Surrogate-model predictions

Mo on B's site next to interstitial H in hexagonal BN was studied in estimated HSE06, where its binding energy (positive if they attract) (Mo_B(0) + H_i(-1) → Mo_B–H_i(-1)) equals 1.44 eV.
Within surrogate HSE06, Na replacing an In atom paired with a V_In vacancy in zinc-blende InP (F-43m) is found to have a reaction energy gain for Na_In(0) + v_In(0) + h⁺ → Na_In–v_In(+1) of 1.53 eV.
Within ML-predicted HSE06, Na in place of one Zr atom next to a Li_i interstitial in monoclinic ZrO2 (P21/c) is found to have an association energy for Na_Zr(-1) + Li_i(+1) → Na_Zr–Li_i(0) of 0.73 eV.
The Zn_Ti substitutional defect next to a single Re atom replacing Ti in anatase TiO2 (I41/amd) was studied in surrogate HSE06, where its binding energy of the +3 complex equals 0.31 eV.
Within ML-estimated HSE06, a nearest-neighbor pair of substitutional Ba on the Ga sublattice and a B_Ga substitution in α-GaN is found to have an association energy for B_Ga(0) + Ba_Ga(+1) → B_Ga–Ba_Ga(+1) of 1.22 eV.
A nearest-neighbor pair of substitutional Pt on the Si sublattice and a Ge_Si substitution in diamond cubic Si (Fd-3m) was studied in ML-HSE06, where its pair binding energy (Ge_Si(0) + Pt_Si(0) → Ge_Si–Pt_Si(0)) equals 0.1 eV.
A complex of Hf on the Mo site and Te in place of one S atom in molybdenite (MoS2) (P63/mmc) was studied in ML-predicted HSE06, where its binding energy (positive if they attract) (between neutral defects) equals 0.29 eV.
Within estimated HSE06, W in place of one In atom beside Se replacing an O atom in InGaZnO4 (P2/m) (an ordered alloy) is found to have a defect-pair binding energy for Se_O(0) + W_In(+1) → Se_O–W_In(+1) of 0.16 eV.
Within ML-predicted HSE06, a complex of Li at a site normally held by Si and the As-on-Si substitution at nearest-neighbour separation in quartz (SiO2) (P3221) is found to have a fixed-charge binding energy for As_Si(+1) + Li_Si(-2) → As_Si–Li_Si(-1) of 2.68 eV.
Within ML-predicted HSE06, an interstitial K atom adjacent to Si occupying one Sn site in rutile SnO2 is found to have a binding energy for all-neutral constituents of 0.38 eV.
Within ML-predicted HSE06, the C-on-O substitution as a nearest neighbour of one N atom in an interstitial position in wurtzite ZnO is found to have a defect-pair binding energy for C_O(0) + N_i(-1) → C_O–N_i(-1) of 0.92 eV.
The B_Hf-Zr_Hf pair in monoclinic HfO2 was studied in ML-estimated HSE06, where its binding energy (attraction positive) for B_Hf(-2) + Zr_Hf(0) → B_Hf–Zr_Hf(-2) equals 0.1 eV.